Output of a DFT surrogate for real and hypothetical materials (not simulated directly):

Q: What does ML-r2SCAN+U give for the Co–Mn exchange defect in rhombohedral La<sub>2</sub>CoMnO<sub>6</sub> (charge: 0)?
A: The formation energy of a pair of neighbouring anti-site defects is 1.10 eV.

Q: What does ML-r2SCAN+rVV10 with HSE06 band edges give for tetragonal CuGaS<sub>2</sub>(110) covered by HfO<sub>2</sub>(110) [Pca2<sub>1</sub>]?
A: The valence band discontinuity ΔE<sub>v</sub> (positive if higher in HfO<sub>2</sub>) is -2.96 eV.

Task: estimate the ML-r2SCAN+rVV10 result for amorphous 81SiO<sub>2</sub>-19CaO (mol%) (remark: a learned potential made the glass).
Answer: mass per unit volume 2.43 g cm⁻³

Q: What does ML-HSE06 give for amorphous As42La36Al22 oxide (remark: a learned potential made the glass)?
A: The predicted bandgap with tail states is 5.10 eV.

Q: What does ML-r2SCAN give for Sn4C (Cmcm)?
A: The shear modulus is 26.0 GPa.

Q: What does ML-r2SCAN+rVV10 give for a-C<sub>41</sub>Mg<sub>24</sub>N<sub>35</sub> (mass density 3.075 g cm⁻³) (remark: a learned potential made the glass)?
A: The ΔE<sub>f</sub> is -0.25 eV per atom.

Task: estimate the ML-r2SCAN+rVV10 result for a (100)-oriented Hg<sub>2</sub>MgSe<sub>2</sub>S surface (Cmc2<sub>1</sub>).
Answer: ionization energy 6.06 eV

Task: estimate the ML-r2SCAN result for HfAl<sub>3</sub> on Si(110).
Answer: interface energy 1.09 J m-2

Q: What does ML-r2SCAN with HSE06 band edges give for a nitrogen-on-oxygen substitution (N<sub>O</sub>) in K<sub>2</sub>CO<sub>3</sub> (C2/c) (remark: further charges may be stable)?
A: The (0/-) level relative to the valence band maximum is 3.41 eV.

Task: estimate the ML-r2SCAN+rVV10 result for bilayer Zr2Br5 (remark: this method failed a lab check).
Answer: work of adhesion (W<sub>ad</sub>) 0.226 J m-2

Q: What does ML-r2SCAN give for HfScCoSn (F-43m)?
A: The bulk elastic modulus is 113 GPa.

Task: estimate the ML-r2SCAN+rVV10 and PBEsol+U result for ZnMnGa<sub>4</sub>S<sub>8</sub> (Cm).
Answer: static dielectric constant 9.3

Task: estimate the ML-r2SCAN+rVV10 with HSE06 band edges result for cubic MgO(100) covered by tetragonal GdVO<sub>4</sub>(110) (remark: 4f levels left out).
Answer: valence band discontinuity ΔE<sub>v</sub> (positive if higher in GdVO<sub>4</sub>) -1.63 eV

Task: estimate the ML-r2SCAN result for RhAuZn (P6<sub>3</sub>/mmc) (remark: without LO-TO splitting).
Answer: highest phonon wavenumber at q = 0 (without LO–TO splitting) 216 cm-1

Q: What does ML-DD-RSH-CAM give for a bromine-on-selenium substitution (Br<sub>Se</sub>) in WSeS (P-3m1) (remark: further charges may be stable)?
A: The (+/0) level relative to the valence band maximum is 1.11 eV.

Q: What does ML-r2SCAN+rVV10 give for NbNi<sub>2</sub>As<sub>3</sub> (Pnma)?
A: The intraband plasma frequency is 2.96 eV.

Task: estimate the ML-r2SCAN result for Au and Cu on each other's sites in PdCu2AgAu (C2/m) (charge: 0).
Answer: formation energy of a pair of neighbouring anti-site defects 0.06 eV

Q: What does ML-r2SCAN give for MoPt<sub>2</sub>Si<sub>3</sub> on ZnO(0001)?
A: The interface energy is -0.80 J m-2.

Task: estimate the ML-r2SCAN result for SrMgGa<sub>2</sub>Cu<sub>4</sub>Pd<sub>2</sub>Rh<sub>2</sub> (Pmm2).
Answer: intraband plasma frequency 4.13 eV

Task: estimate the ML-r2SCAN result for a (11-20)-oriented ordered CdTe<sub>0.8</sub>S<sub>0.2</sub> surface (R3m).
Answer: ionization energy 5.64 eV

Q: What does ML-HSE06 + SOC give for the interface of Si<sub>0.15625</sub>Ge<sub>0.71875</sub>Sn<sub>0.125</sub> with Si on a (110) Si<sub>0.71875</sub>Ge<sub>0.28125</sub> substrate (remark: this method failed a lab check)?
A: The valence band discontinuity ΔE<sub>v</sub> (positive if higher in Si<sub>0.15625</sub>Ge<sub>0.71875</sub>Sn<sub>0.125</sub>) is 1.05 eV.

Q: What does ML-HSE06 give for ScTaO<sub>4</sub>·2H<sub>2</sub>O (P2<sub>1</sub>/c)?
A: The predicted VBM–CBM gap is 5.81 eV.

Task: estimate the ML-r2SCAN result for TmYO2Se (P3m1).
Answer: average electron effective mass 0.67 m_e

Task: estimate the ML-r2SCAN result for LiZnInS3 (Cc).
Answer: static dielectric constant 8.2